monoclinic NbSb2 (10-1)/hexagonal Ru (0001) by ML-r2SCAN+rVV10 (remark: this method failed a lab check) => ideal work of separation (W_sep) 2.6 J/m²
chalcopyrite MgGeAs2 (100)/tetragonal ThOSe (001) by ML-r2SCAN+rVV10 (remark: this method failed a lab check) => ideal work of separation (W_sep) 0.6 J/m²
Pmmn RuB2(001) on Fd-3m CoCr2O4(110) by ML-r2SCAN+rVV10 (remark: this method failed a lab check) => ideal work of separation (W_sep) 2.1 J/m²
fluorite-type NiSi2 (110)/hexagonal MoS2 (0001) by ML-r2SCAN+rVV10 (remark: this method failed a lab check) => ideal work of separation (W_sep) 0.4 J/m²